Properties predicted by machine learning for real and hypothetical materials

[ML-r2SCAN] amorphous Si22.5Sc7.3Ti4.8O65.5 (remark: a learned potential made the glass): energy of formation per atom = -3.08 eV atom⁻¹
[ML-r2SCAN] Sr2Zr2Se3S3 (Pca21) (remark: without LO-TO splitting): highest Γ-point phonon frequency = 351 cm^-1
[ML-r2SCAN] LiPrSn (P63mc, No. 186) (remark: 4f levels left out): predicted energy gap = 0.00 eV
[ML-r²SCAN+rVV10] La6TeS4 (Pmn21): plasma energy ħω_p = 1.91 eV
[ML-r²SCAN+rVV10 with HSE06 band edges] GaAl2Sb3 (Cc, No. 9), point defect C_Sb, in the growth that favours it most (remark: further charges may be stable): E_form (E_F at midgap) = 1.47 eV
[ML-r²SCAN+rVV10] C3H7O8La (P-1, No. 2): hole mass = 8.7 m0
[ML-r²SCAN+rVV10] film of R-3c MgCO3(10-14) on P4/nmm CaHCl(001) (remark: this method failed a lab check): ideal work of separation = 0.31 J/m2
[ML-r²SCAN+rVV10 with HSE06 band edges] RhTe2 contact to monolayer PbI2 (remark: this method failed a lab check): electron injection barrier = 0.78 eV